Every entry in this file is a machine-learned estimate of what the listed functional would return, not a calculated or measured result. Some random noise has been added.

Based on surrogate r2SCAN, the segregation energy (negative when the best interface site is more stable than a site inside the semiconductor) for the C_i defect at an interface site in the amorphous Nb2O5/Si(001) stack (remark: an idealized interface; a learned potential made the glass) is estimated at -2.2 eV.
The bulk-to-interface segregation energy that surrogate r2SCAN assigns to Te substituting for Si located at the SiGe(110)/Y3Si5 boundary (remark: an idealized interface) is about -3.71 eV.
Within surrogate r2SCAN, the segregation energy (best interface site versus semiconductor bulk, negative values favour pile-up) for an interface between Lu and SiGe(001) containing one P atom in place of a host Si atom (remark: an idealized interface) comes to about -2.12 eV.
The surrogate r2SCAN number for the dopant segregation energy (best interface site relative to the semiconductor interior, negative if the interface is preferred) of N at a site normally held by Si at the plane of contact between Ga and Si(001) (remark: an idealized interface) is -2.4 eV.
With exchange and correlation described by surrogate r2SCAN, the best-site segregation energy (interface minus semiconductor interior) for Pt on SiGe(110) with the Cu interstitial at the interface (remark: an idealized interface) is -2.0 eV.
Using surrogate r2SCAN, we find that the best-site segregation energy for one Fe atom in an interstitial position at the Si(001) face beneath a layer of V3Ir (relaxed from COD 1523683) (remark: an idealized interface) is about -2.7 eV.
Density functional theory with surrogate r2SCAN puts the interface segregation energy (referenced to the dopant inside the semiconductor, negative if the best interface site attracts it) for the Zn-on-Si substitution at the interface of ZrIr2 on SiGe(001) (remark: an idealized interface) at -1.6 eV.
The entry for S on the Si sublattice at the plane of contact between PtSi (MnP type) and SiGe(110) (remark: an idealized interface) records the surrogate r2SCAN interface segregation energy as about -2.41 eV.
When a single N atom replacing Si at the Au2Ga/Si(001) interface (remark: an idealized interface) is treated with surrogate r2SCAN, the best-site segregation energy is -1.69 eV.
With surrogate r2SCAN, the interface segregation energy (lowest-energy interface site minus semiconductor bulk site) for the Zn-on-Si substitution located at the Si(110)/GdSi2 boundary (remark: an idealized interface) is -2.22 eV.
Modelling interstitial Ag at an interface site in the Lu (hcp)/SiGe(110) stack (remark: an idealized interface) with surrogate r2SCAN, one finds that the dopant segregation energy is -2.41 eV.
We consider an interface between YAu and Si(110) containing Mg substituting for Si (remark: an idealized interface), for which the surrogate r2SCAN interface segregation energy (lowest-energy interface site minus semiconductor bulk site) is -3.2 eV.
Applied to the Mo3Si/Si(110) interface with N on a host lattice site (remark: an idealized interface), surrogate r2SCAN gives the minimum segregation energy (interface minus semiconductor interior, at the most favourable site) as -2.8 eV.
Entry for an interstitial Hf atom at an interface site in the amorphous Al0.9Mg0.1O1.45/SiGe(001) stack (remark: an idealized interface; a learned potential made the glass): surrogate r2SCAN segregation energy (energy change on moving the dopant from inside the semiconductor to its most stable interface site) = -3.2 eV.
For a substitutional Sb atom at the interface of ZrGe2 on Ge(001) (remark: an idealized interface), we find the surrogate r2SCAN interface segregation energy to be about -1.28 eV.
Evaluating the dopant segregation energy (best interface site relative to the semiconductor interior, negative if the interface is preferred) for the Sb/SiGe(001) interface with a single Ta interstitial (remark: an idealized interface) with surrogate r2SCAN gives -1.47 eV.
For the Mg-on-Ge substitution at the interface between Ti and Ge(110) (remark: an idealized interface), we find the surrogate r2SCAN segregation energy (dopant energy at the best interface site minus that inside the semiconductor) to be about -1.55 eV.
